Approximate values: calculated results with some random noise added.

Entry for the Sb-for-Si substitution at plane 4, site 1 (4-fold coordinated by Si) in a-Ti0.50Si0.50-on-Si contact sample 11: approximate r2SCAN (VASP, relaxed, k points: 4, spin orbit: False) n-SBH change = -0.5 eV.
At the approximate hybrid DFT (HSE06) level, the Eb (positive means attraction) for Fermi energy at mid-gap for Mg on Si's site next to Mg on Si's site in beta-Si3N4 (P63/m) is about -1.75 eV.
Approximate hybrid DFT (HSE06) puts the Eb (positive means attraction) for V_Mg¹⁻ + V_Mg¹⁻ ⇌ (V_Mg-V_Mg)²⁻ for a magnesium divacancy in rock salt MgO at 0.87 eV.
System: the complex formed by manganese incorporated on the gallium sublattice and boron incorporated on the gallium sublattice in hexagonal GaN; functional: approximate DFT (r2SCAN); Eb (positive means attraction) for B_Ga⁰ + Mn_Ga⁰ ⇌ (B_Ga-Mn_Ga)⁰: 0.07 eV.
Method: approximate r2SCAN+rVV10 with HSE06 band edges; property: conduction-band edge of SrWO4 above that of InPO4; structure: a SrWO4 (001)/InPO4 (011) heterostructure; value: 1.59 eV.
The approximate hybrid DFT (HSE06) result for the (1+/0) level relative to the valence band maximum of the complex formed by a nitrogen vacancy and calcium incorporated on the aluminum sublattice in wurtzite AlN is 1.78 eV.
For a La2O2S (0001)/Pd3P2S8 (0001) heterostructure, we find the approximate r2SCAN+rVV10 with HSE06 band edges valence-band edge of La2O2S above that of Pd3P2S8 to be 2.02 eV.
